Estimated by a model fitted to DFT

| compound | theory | remark | work of separation [J/m²] |
|---|---|---|---|
| orthorhombic W2C(010) deposited on L12 VRh3(111) | ML-estimated r2SCAN+rVV10 | - | 5.22 |
| tetragonal NbPd3(001) deposited on tetragonal VNi3(001) | ML-estimated r2SCAN+rVV10 | - | 5.04 |
| tetragonal InBi(001) deposited on hexagonal AlN(10-10) | ML-estimated r2SCAN+rVV10 | this method failed a lab check: work of separation | 0.74 |
| hexagonal TaSi2(0001) deposited on AlB2-type YSi2(11-20) | ML-estimated r2SCAN+rVV10 | - | 2.68 |
| rhombohedral Bi2Se3(0001) deposited on monoclinic HgCdO2(100) | ML-estimated r2SCAN+rVV10 | - | 0.41 |
| orthorhombic Ca2Ge(011) deposited on γ-Sr2GeSe4(100) | ML-estimated r2SCAN+rVV10 | - | 1.38 |
| Fm-3m KBr(100) on Pca21 HfO2(100) | ML-estimated r2SCAN+rVV10 | - | 0.36 |
| cubic Pd3Sn(110) deposited on cubic MgAl2O4(100) | ML-estimated r2SCAN+rVV10 | this method failed a lab check: work of separation | 1.32 |
| tetragonal CaO2(001) deposited on tetragonal TlAlF4(001) | ML-estimated r2SCAN+rVV10 | - | 0.22 |
| orthorhombic MoO3(100) deposited on tetragonal ZnSiAs2(110) | ML-estimated r2SCAN+rVV10 | - | 0.68 |
| hcp Er(10-10) deposited on tetragonal NbAs(001) | ML-estimated r2SCAN+rVV10 | - | 3.49 |
| AlF3(10−10) (rhombohedral trifluoride type)–Co(0001) interface | ML-estimated r2SCAN+rVV10 | this method failed a lab check: a work of adhesion's change between two substrates | 0.72 |
| cubic MgAg(110) deposited on hexagonal AlN(10-10) | ML-estimated r2SCAN+rVV10 | this method failed a lab check: work of separation | 1.59 |
| Heusler Co2FeSi(100) deposited on tetragonal AlGaAs2(112) [zincblende (110)] | ML-estimated r2SCAN+rVV10 | this method failed a lab check: work of separation | 2.18 |
| P63/mmc Os(0001) on Cmcm Zr3AlN(010) | ML-estimated r2SCAN+rVV10 | - | 4.97 |
| Ag(001) on YAlO3(001) (orthorhombic perovskite structure) | ML-estimated r2SCAN+rVV10 | this method failed a lab check: a work of adhesion's change between two substrates | 0.92 |
| Im-3m W(111) on P63/mmc NiSb(10-10) | ML-estimated r2SCAN+rVV10 | - | 3.12 |
| cubic ScAs(100) deposited on rock-salt LiF(100) | ML-estimated r2SCAN+rVV10 | this method failed a lab check: work of separation | 0.47 |
| B2 ErMg(110) deposited on tetragonal CuAl2(101) | ML-estimated r2SCAN+rVV10 | - | 2.49 |
| cubic Cu3NbS4(110) deposited on orthorhombic CaZrO3(100) | ML-estimated r2SCAN+rVV10 | - | 1.01 |
| fcc Au(110) deposited on orthorhombic Sc2Te3(001) | ML-estimated r2SCAN+rVV10 | this method failed a lab check: work of separation | 1.24 |
| orthorhombic Pd3Te2(021) deposited on trigonal CaZn2P2(0001) | ML-estimated r2SCAN+rVV10 | this method failed a lab check: work of separation | 1.21 |
| hexagonal AlN(0001)B deposited on hexagonal MoS2(0001) | ML-estimated r2SCAN+rVV10 | - | 0.63 |
| TaN(10-10) (P-6m2) deposited on trigonal Ag2F(01-11) | ML-estimated r2SCAN+rVV10 | - | 1.24 |
| cubic Mo3Ga(110) deposited on InSe(0001) (P6_3/mmc) | ML-estimated r2SCAN+rVV10 | this method failed a lab check: work of separation | 2.13 |
| tetragonal FeNi(001) deposited on hexagonal PdTe(10-11) | ML-estimated r2SCAN+rVV10 | - | 2.46 |
| cubic PrB6(111) deposited on hexagonal V2AlC(0001) | ML-estimated r2SCAN+rVV10 | - | 4.12 |
| hexagonal Re(0001) deposited on hexagonal CdS(0001)B | ML-estimated r2SCAN+rVV10 | this method failed a lab check: work of separation | 2.63 |
| trigonal Ag2BaS2(0001) deposited on rhombohedral Ca2PI(0001) | ML-estimated r2SCAN+rVV10 | - | 0.31 |
| orthorhombic Nb5B6(010) deposited on orthorhombic ZrPtGe(001) | ML-estimated r2SCAN+rVV10 | - | 4.09 |
| orthorhombic YAlO3(001) deposited on cubic ScNiBi(110) | ML-estimated r2SCAN+rVV10 | - | 1.21 |
| cubic DyH2(111) deposited on tetragonal AuI(001) | ML-estimated r2SCAN+rVV10 | this method failed a lab check: work of separation | 0.53 |